Compound  Space group  System  Theory  Remark  Result
Ba4LaZr2Ge2O14  P21/c  -  ML-r²SCAN  without LO-TO splitting  highest-frequency Γ mode without LO–TO splitting 802 cm-1
TiAg2  Cmcm  (001) facet  ML-r²SCAN  -  surface energy γ 1.29 J m-2